1. SiNi4As7 (space group C2/c, No. 15), vacancy-mediated nickel self-diffusion, path: the easiest: ML-HSE06 on a learned potential's paths migration barrier 1.79 eV
2. fluorite CaF2, vacancy-mediated fluorine self-diffusion, ion charge: -1, path: the easiest: ML-r²SCAN on a learned potential's paths migration barrier 0.38 eV
3. NP2 (space group P21/c, No. 14), vacancy-mediated nitrogen self-diffusion, ion charge: 2, path: the easiest: ML-r²SCAN on a learned potential's paths migration barrier 1.62 eV
4. ordered Zr2.5Ti1.5GeO10 (space group I41/a, No. 88), zirconium interstitial migration, ion charge: 4, path: the easiest: ML-r²SCAN on a learned potential's paths migration barrier 2.57 eV
5. lithium zinc indium selenide LiZnInSe3 (space group Cm, No. 8), vacancy-mediated lithium self-diffusion, ion charge: 1, path: the easiest: ML-HSE06 on a learned potential's paths migration barrier 0.86 eV
6. lanthanum telluride LaTe (space group P63/mmc, No. 194), vacancy-mediated lanthanum self-diffusion, path: the easiest: ML-r²SCAN on a learned potential's paths migration barrier 1.60 eV
7. lead tin oxide PbSnO3 (space group Pm-3m, No. 221), lead interstitial migration, ion charge: 2, path: the easiest: ML-HSE06 on a learned potential's paths migration barrier 0.35 eV
8. Sn-Al compound Sn3Al (space group Pm-3m, No. 221), vacancy-mediated tin self-diffusion, path: the easiest: ML-r²SCAN on a learned potential's paths migration barrier 0.23 eV
9. calcium iridium silicide Ca6Ir2Si (space group Immm, No. 71), vacancy-mediated calcium self-diffusion, path: the easiest: ML-r²SCAN on a learned potential's paths migration barrier 0.47 eV
10. Zn4SO3 (space group P-43m, No. 215), zinc interstitial migration, ion charge: 2, path: the easiest: ML-HSE06 on a learned potential's paths migration barrier 0.51 eV
11. Ba-Pd-In compound Ba2Pd2In3 (space group C2/m, No. 12), vacancy-mediated barium self-diffusion, path: the easiest: ML-r²SCAN on a learned potential's paths migration barrier 0.65 eV
12. strontium zirconium tungsten oxide SrZrWO6 (space group P-31c, No. 163), vacancy-mediated strontium self-diffusion, ion charge: 2, path: the easiest: ML-HSE06 on a learned potential's paths migration barrier 2.23 eV
13. CaV4O9 (space group P4/n), Ca migration by the vacancy mechanism, charge: 2, path: the easiest: ML-r²SCAN+U on a learned potential's paths migration barrier 4.44 eV
14. FeSeS (space group P2/m, No. 10), vacancy-mediated iron self-diffusion, ion charge: 2, path: the easiest: ML-r²SCAN+rVV10 on a learned potential's paths migration barrier 2.39 eV
15. ytterbium nickel arsenide YbNi2As2 (space group I4/mmm, No. 139), vacancy-mediated ytterbium self-diffusion, path: the easiest: ML-r²SCAN on a learned potential's paths migration barrier 2.70 eV
16. double perovskite Ca2CrTaO6, vacancy-mediated oxygen self-diffusion, ion charge: -2, path: the easiest: ML-HSE06 on a learned potential's paths migration barrier 1.03 eV